PtCuAuAl [F-43m] by ML-r²SCAN → ω$_{p}$ 8.24 eV
Li$_{3}$LuTi$_{2}$Nb$_{2}$O$_{12}$ [#146] by ML-HSE → static dielectric constant 49.0
stack of two TaTe$_{2}$ monolayers by ML-r2SCAN+rVV10 (remark: this method failed a lab check) → separation energy per unit area 0.413 J m-2
CoFe$_{3}$In$_{3}$GeO$_{12}$ [#36] by ML-r2SCAN+U → formation enthalpy -1.75 eV per atom
glassy Al$_{25.9}$Si$_{15.2}$O$_{37.6}$N$_{21.2}$ by ML-r²SCAN (remark: a learned potential made the glass) → formation energy -2.30 eV per atom
β-AlGaO$_{3}$–β-Ga$_{2}$O$_{3}$ heterointerface (substrate: β-Al$_{1.25}$Ga$_{0.75}$O$_{3}$(010)) by an ML model of a dielectric-dependent hybrid + SOC (remark: this method failed a lab check) → conduction band offset (β-Ga$_{2}$O$_{3}$ relative to β-AlGaO$_{3}$) -1.18 eV
zinc gallium sulfide Zn$_{2}$Ga$_{2}$S$_{5}$ [#5], neutral $\mathrm{Vac_{S}}$ defect, S-rich conditions by ML-r2SCAN+rVV10 → formation energy 2.72 eV
strontium palladium phosphide SrPd$_{2}$P$_{4}$ [#70], (001) face by ML-RPBE → adsorption energy of atomic hydrogen at the GGA-RPBE level -0.05 eV
Rb3SrNi2F9 [P-3m1] by ML-r2SCAN+U → m$_{h}$* 24.7 m0
a-ZrO$_{2}$ with a NiLa overlayer by ML-r²SCAN (remark: a learned potential made the glass; this method failed a lab check) → EWF 3.57 eV
InAs$_{1-x}$P$_{x}$ (x = 0.6875)–In$_{0.1875}$Al$_{0.6875}$Ga$_{0.125}$As$_{0.375}$Sb$_{0.625}$ heterointerface (substrate: GaP$_{0.125}$Sb$_{0.875}$(001)) by ML-HSE06 + SOC (remark: this method failed a lab check) → conduction band offset (In$_{0.1875}$Al$_{0.6875}$Ga$_{0.125}$As$_{0.375}$Sb$_{0.625}$ relative to InAs$_{0.3125}$P$_{0.6875}$) 0.94 eV
glassy Ge-S-Sb-Si (34 at.% S, 14 at.% Sb and 7 at.% Si, balance Ge) by ML-r2SCAN+rVV10 (remark: a learned potential made the glass) → formation energy -0.12 eV per atom